According to ML-DFT (r2SCAN), a (112)-oriented surface of NiRh (No. 123) has a specific surface energy of 2.31 J m⁻².
According to ML-DFT (r2SCAN), a (111)-oriented surface of Pt14AgGa (No. 65) has a specific surface energy of 1.69 J m⁻².
According to ML-r²SCAN+rVV10, a (110)-oriented surface of Sr3LaSb2P (No. 64) has a specific surface energy of 0.75 J m⁻².
According to ML-DFT (r2SCAN), a (151)-oriented surface of Ho2Co2Sn (No. 65) has a specific surface energy of 1.35 J m⁻².
According to ML-r²SCAN+rVV10, a (111)-oriented surface of double perovskite lanthanum zinc titanate has a specific surface energy of 1.31 J m⁻².
According to ML-DFT (r2SCAN), a (023)-oriented surface of YPt2Si (No. 63) has a specific surface energy of 1.57 J m⁻².
At the ML-DFT (r2SCAN) level, the (20-21) surface of SrTi (P-6m2) shows a specific surface energy of 0.57 J m⁻².
At the ML-r²SCAN+rVV10 level, a (010)-oriented surface of Rh2Te3 (No. 71) shows a specific surface energy of 0.58 J m⁻².
According to ML-r²SCAN+U, a (0001)-oriented surface of La2WO6 (No. 147) has a specific surface energy of 0.70 J m⁻².
At the ML-DFT (r2SCAN) level, a (02-27)-oriented surface of Sr3Sc4O9 (No. 146) shows a specific surface energy of 1.23 J m⁻².
At the ML-DFT (r2SCAN) level, a (11-20)-oriented surface of Ba3Na2Sr3TaNbO12 (No. 167) shows a specific surface energy of 0.88 J m⁻².
At the ML-r²SCAN+rVV10 level, a (10-1)-oriented surface of C2H5NaO6P2Zn (No. 14) shows a specific surface energy of 0.56 J m⁻².